Estimated by a model fitted to DFT

InGaN$_{2}$(100) [wurtzite (11-20)]/tetragonal BaTiO$_{3}$(100) was studied in estimated r2SCAN+rVV10, where its work of interfacial separation equals 2.62 J m⁻².

Within estimated r2SCAN+rVV10, Pm-3m MgAg(111) on F-43m CdTe(111)A (remark: this method failed a lab check: work of separation) is found to have a work of interfacial separation of 1.07 J m⁻².